Crystal	Method	Density ρ [g/cm^3]
glassy Ta–Si–O–N (22 at.% Ta, 10.9 at.% Si, 47.6 at.% O and 19.5 at.% N)	an ML model of a learned potential	5.88
glassy Si–Ti–O (24 at.% Si, 9.3 at.% Ti and 66.7 at.% O)	an ML model of a learned potential	2.49
amorphous Sc59Si36La5 oxide	an ML model of a learned potential	3.46
glassy La–Si–Ta–O–N (19.1 at.% La, 14.9 at.% Si, 4.2 at.% Ta, 46.9 at.% O and 14.8 at.% N)	an ML model of a learned potential	5.42
glassy Si–Ta–Ti–O (22.1 at.% Si, 8 at.% Ta, 1.9 at.% Ti and 68 at.% O)	an ML model of a learned potential	3.43
glassy Ta–Al–Si–O (16.8 at.% Ta, 10.3 at.% Al, 5.2 at.% Si and 67.7 at.% O)	an ML model of a learned potential	5.10
glassy Si–Al–Y–O–N (19.3 at.% Si, 14.1 at.% Al, 3.7 at.% Y, 57.8 at.% O and 5 at.% N)	an ML model of a learned potential	2.82
glassy GeSiSb (atomic ratio Ge:Si:Sb = 48:34:18)	an ML model of a learned potential	4.67
glassy Al–Si–Ta–O (14.5 at.% Al, 12 at.% Si, 7.9 at.% Ta and 65.6 at.% O)	an ML model of a learned potential	3.71
glassy Si–Al–Ta–O–N (26.8 at.% Si, 6 at.% Al, 4.5 at.% Ta, 40.8 at.% O and 22 at.% N)	an ML model of a learned potential	3.42
glassy Si–Y–O–N (25.1 at.% Si, 14.1 at.% Y, 39.5 at.% O and 21.3 at.% N)	an ML model of a learned potential	3.71
glassy SiAsS (atomic ratio Si:As:S = 25:53:22)	an ML model of a learned potential	3.32
amorphous As13Ge5Te82	an ML model of a learned potential	5.62
glassy GeSiSe (atomic ratio Ge:Si:Se = 21:10:69)	an ML model of a learned potential	3.60
glassy SbTeSe (atomic ratio Sb:Te:Se = 29:40:31)	an ML model of a learned potential	5.64
glassy Al–Mg–Ta–Si–O (18 at.% Al, 13.6 at.% Mg, 4.8 at.% Ta, 3.6 at.% Si and 59.9 at.% O)	an ML model of a learned potential	3.76
glassy GePS (atomic ratio Ge:P:S = 51:17:32)	an ML model of a learned potential	3.83
glassy Si–La–Al–O (24.6 at.% Si, 8.8 at.% La, 1.8 at.% Al and 64.9 at.% O)	an ML model of a learned potential	3.32
glassy Si–La–O–N (29.3 at.% Si, 7.8 at.% La, 47.8 at.% O and 15.1 at.% N)	an ML model of a learned potential	3.45
amorphous Sr42Si33Al25 oxide	an ML model of a learned potential	3.45
glassy GaSiTeSe (atomic ratio Ga:Si:Te:Se = 8:24:52:16)	an ML model of a learned potential	4.26
glassy GeAsTeSe (atomic ratio Ge:As:Te:Se = 9:22:59:10)	an ML model of a learned potential	5.22
amorphous Y60Ge40 oxynitride with 32% N	an ML model of a learned potential	4.82
glassy AsSeS (atomic ratio As:Se:S = 42:20:38)	an ML model of a learned potential	3.47
amorphous Si45Ta28Y27 oxynitride with 29% N	an ML model of a learned potential	5.12
amorphous As26Si19Te43Se12	an ML model of a learned potential	4.45
glassy SbSe9	an ML model of a learned potential	4.38
amorphous Ta19S81	an ML model of a learned potential	3.44
glassy Al–Ge–O–N (20.4 at.% Al, 18.8 at.% Ge, 46.2 at.% O and 14.6 at.% N)	an ML model of a learned potential	3.50
glassy GaAsTeSe (atomic ratio Ga:As:Te:Se = 16:14:63:7)	an ML model of a learned potential	5.33
glassy SiSe9	an ML model of a learned potential	3.78
amorphous Si38Al35Mg15La12 oxide	an ML model of a learned potential	3.15